Predictions of a model fitted to DFT for known or invented materials:

We ran ML-DFT (r2SCAN) on the (112) surface plane of Ag₂NdSi₂ (I4/mmm, tetragonal) and found that its work function is 4.24 eV.

We ran ML-DFT (r2SCAN) on the (210) surface plane of ordered Mg₂Si₀.₅Ge₀.₅Ni₃ (I4/m, tetragonal) and found that its work function is 4.11 eV.

We ran ML-DFT (r2SCAN) on the (101̄4) surface plane of Zr₂CH (R3̄m, rhombohedral) and found that its work function is 3.36 eV.

We ran ML-DFT (r2SCAN) on the (10-11) surface of SmCuB (P63/mmc) and found that its work function is 2.81 eV.

We ran ML-DFT (r2SCAN) on the (103) surface plane of Cu₂La (I4/mmm, tetragonal) and found that its work function is 3.00 eV.

When the (010) surface plane of Y₂Ti₃SiNi₁₄ (Cmcm, orthorhombic) is calculated with ML-DFT (r2SCAN), the work function is 3.61 eV.

We ran ML-r2SCAN+rVV10 on the (111) surface plane of SnLaSb (P4/nmm, tetragonal) and found that its work function is 3.80 eV.

When the (311̄) surface plane of IrRuSb₅Te (C2/m, monoclinic) is calculated with ML-DFT (r2SCAN), the work function is 4.65 eV.